Estimated by a model fitted to DFT

The vacancy-nitrogen pair (V$_{Ge}$–N$_{i}$) in zinc-blende SiGe (long-range-ordered alloy) was studied in surrogate HSE06, where its pair binding energy (positive = bound) for V$_{Ge}^{-}$ + N$_{i}^{0}$ -> (V$_{Ge}$–N$_{i}$)$^{-}$ equals 2.69 eV. Within ML-estimated HSE06, K on Al's site next to interstitial Co in wurtzite AlN (P63mc) is found to have a pair binding energy (positive = bound) for K$_{Al}^{2-}$ + Co$_{i}^{+}$ -> (K$_{Al}$–Co$_{i}$)$^{-}$ of 1.69 eV. The carbon-nitrogen pair (C$_{O}$–N$_{i}$) in alpha-Al$_{2}$O$_{3}$ (R$\bar{3}$c, #167) was studied in ML-predicted HSE06, where its pair binding energy (positive = bound) for C$_{O}^{2-}$ + N$_{i}^{-}$ -> (C$_{O}$–N$_{i}$)$^{3-}$ equals -0.17 eV. B on Hf's site next to Sr on Hf's site in HfO2 (Pca21) was studied in ML-HSE06, where its pair binding energy (positive = bound) for B$_{Hf}^{-}$ + Sr$_{Hf}^{2-}$ -> (B$_{Hf}$–Sr$_{Hf}$)$^{3-}$ equals 0.55 eV.